ML-DFT (r2SCAN) gives a neutral missing Mn atom in trigonal CoMnGe (space group P3̄m1, #164) (Mn-rich growth conditions) a defect formation enthalpy ΔHf of 0.36 eV.
ML-DFT (r2SCAN) gives a (100)-oriented surface of tetragonal Cd₇Sm₂C₈O₂₆ (space group P4₁2₁2, #92) (remark: 4f levels left out) an E_vac − E_VBM of 6.73 eV.
ML-r2SCAN+rVV10 predicts that a (001)-oriented surface of monoclinic V₇S₁₂ (space group C2/m, #12) has a γ_surf of 0.46 J/m2.
ML-DFT (r2SCAN) gives one tungsten and one zinc atom with their lattice sites swapped in hexagonal WZnN₂ (space group P6₃mc, #186) (charge: 0) an E_f (close antisite pair) of 6.48 eV.
ML-r2SCAN+rVV10 with HSE06 band edges predicts that Tl(0001) on CaF2(111) (fluorite structure) has a Schottky barrier Φn of 3.21 eV.
ML-DFT (r2SCAN) predicts that a (301)-oriented surface of tetragonal ZnNi₂Ta (space group P4/mmm, #123) has a work function φ of 4.44 eV.
ML-DFT (r2SCAN) gives TlKAgSeBr (space group P21) a r2SCAN electronic dielectric constant of 5.48.
ML-DFT (r2SCAN) gives trigonal CaSi₂Sb (space group P3̄, #147) a G of 23.9 GPa.
ML-HSE06 on a learned potential's paths gives Co vacancy diffusion in tetragonal TlCoP₂ (space group I4̄2d, #122) (ion charge: 2, path: the easiest) a migration barrier of 2.00 eV.
ML-DFT (r2SCAN) gives Ti6NbCo5 (space group Immm) an estimated Eg of 0.00 eV.
ML-DFT (r2SCAN) gives a (100)-oriented surface of monoclinic IrIn₁₂Sc (space group C2/m, #12) a work function φ of 4.05 eV.
ML-HSE06 with spin–orbit coupling predicts that the InAlP (In fraction 0.3125)/In₀.₄₃₇₅Ga₀.₅₆₂₅As₀.₉₃₇₅P₀.₀₆₂₅ interface, coherently strained to (001)-oriented GaAs (remark: this method failed a lab check) has a ΔEc (second layer relative to the first layer) of -0.30 eV.
ML-r2SCAN+rVV10 predicts that SbSn4Se5 (space group I4) has an intraband plasma frequency of 3.16 eV.
ML-r2SCAN+U gives Co and Ta on each other's sites in BaLaCoTaO6 (space group Cm) (charge: 0) an E_f (close antisite pair) of 1.41 eV.
ML-r2SCAN+rVV10 gives HfC (110) covered by Zn (0001) (remark: this method failed a lab check) a W_sep of 3.03 J/m2.
ML-r2SCAN+U predicts that BiGaWO6 (space group P31c) has an E_f of -1.95 eV/atom.
ML-hybrid DFT (HSE06) predicts that a (110)-oriented surface of triclinic ZnNbF₆ (space group P1̄, #2) (from the bulk band edges) has an E_vac − E_VBM of 6.49 eV.
ML-BEEF-vdW, on RPBE's structures predicts that a (131)-oriented surface of monoclinic W₆C₅ (space group C2/m, #12) has a BEEF-vdW-computed energy of adsorption for HCOO of -1.55 eV.
ML-DFT (r2SCAN) predicts that Ru₃Lu on an amorphous ZrO₂ substrate, with 7 interfacial O atoms per nm² (remark: a learned potential made the glass; this method failed a lab check) has a Φm,eff of 4.33 eV.
ML-DFT (r2SCAN) predicts that Sc5Si3 on c-BN(001) has an interface energy per unit area of 2.57 J/m2.
ML-DFT (r2SCAN) predicts that Hf3PbB5 (space group P-6m2) has a resistivity ρ at 300 K of 13.6 micro-ohm cm.
ML-PBEsol with spin–orbit coupling predicts that tetragonal RhTa₂ (space group I4/mcm, #140) has a resistivity ρ at 300 K of 61 micro-ohm cm.
ML-r2SCAN with HSE06 band edges predicts that an O interstitial in monoclinic MgAs₂O₆ (space group C2/c, #15) (remark: further charges may be stable) has a donor level (+/0) above Ev of 1.73 eV.
ML-hybrid DFT (HSE06) gives a Nb dopant on a Si site in triclinic Ag₁₀Si₄O₁₃ (space group P1̄, #2) (remark: further charges may be stable) a donor level (+/0) above Ev of 1.56 eV.
ML-r2SCAN and r2SCAN+rVV10 gives monoclinic ordered Sb₂Se₂.₅S₀.₅ (space group P2₁/c, #14) a static k value of 57.6.
ML-r2SCAN+rVV10 predicts that a-Ge₂₉Sb₃₀As₁₅Se₂₆ (remark: a learned potential made the glass) has a Young's modulus of 33.3 GPa.
ML-hybrid DFT (HSE06) predicts that a (111)-oriented surface of tetragonal HgCaSe₂ (space group P4̄m2, #115) (from the bulk band edges) has an E_vac − E_VBM of 5.97 eV.
ML-DFT (r2SCAN) gives a (010)-oriented surface of monoclinic Ag₁₁Zn₄Y₃ (space group C2/m, #12) a meta-GGA (r2SCAN) adsorption energy for *O of -2.08 eV.
ML-RPBE predicts that a (113)-oriented surface of orthorhombic CuAg₅Pd₆ (space group Pmmm, #47) has a RPBE adsorption energy of O of 1.56 eV.
an ML model of a dielectric-dependent hybrid with spin–orbit coupling gives the AgNbO₃/Ba₀.₅Pb₀.₅TiO₃ interface, coherently strained to (001)-oriented Ba₀.₅Ca₀.₅Hf₀.₇₅Ge₀.₂₅O₃ (remark: this method failed a lab check) a ΔEc (second layer relative to the first layer) of 0.40 eV.
ML-DFT (r2SCAN) predicts that a (100)-oriented surface of orthorhombic Y₂Si₃ (space group Pnma, #62) has a work function φ of 3.57 eV.
ML-r2SCAN+rVV10 gives a film of tetragonal LaOCl (001) on rhombohedral Ga₂O₃ (011̄2) (remark: this method failed a lab check) a W_sep of 0.66 J/m2.